Surrogate-model predictions

ML-predicted HSE06 run on theta-Al₂O₃ (space group C2/m, monoclinic), Br-Sb pair (BrO–SbAl) finished: complex binding energy (neutral defects, > 0 is attractive) = 1.36 eV
ML-predicted HSE06 run on m-ZrO₂, As-Sc pair (AsZr–ScZr) finished: complex binding energy (As_Zr⁻ + Sc_Zr⁻ -> (As_Zr-Sc_Zr)²⁻, > 0 is attractive) = -0.02 eV
estimated HSE06 run on 4H-SiC (space group P63mc), F on C's site next to Mg on Si's site finished: complex binding energy (F_C³⁺ + Mg_Si²⁻ -> (F_C-Mg_Si)⁺, > 0 is attractive) = 4.32 eV
ML-HSE06 run on diamond cubic Si (space group Fd-3m), As on Si's site next to interstitial Co finished: complex binding energy (As_Si⁺ + Coᵢ⁰ + e⁻ -> (As_Si-Coᵢ)⁰, > 0 is attractive) = 0.22 eV